| Crystal | Theory | n-SBH [eV] |
|---|---|---|
| film of Sn(100) on LiF(001) | ML-r²SCAN+rVV10 with HSE06 band edges | 6.2 |
| film of Al₃Sc(111) on Pb-terminated PbTiO₃(100) | ML-r²SCAN+rVV10 with HSE06 band edges | 0.8 |
| film of RuAl(110) on LiTaO₃(10−10) | ML-r²SCAN+rVV10 with HSE06 band edges | 1.4 |
| film of Au(001) on LiGaO₂(010) | ML-r²SCAN+rVV10 with HSE06 band edges | 2.2 |
| TiAl(101) on ScPO4(100) (zircon structure) | ML-r²SCAN+rVV10 with HSE06 band edges | 1.8 |
| film of NiAl(110) on Li₃PO₄(010) | ML-r²SCAN+rVV10 with HSE06 band edges | 4.2 |
| film of Hf(0001) on BaO-terminated BaSnO₃(001) | ML-r²SCAN+rVV10 with HSE06 band edges | -0.7 |
| film of Ag(111) on CeO₂(111) | ML-r²SCAN+rVV10 with HSE06 band edges | 0.8 |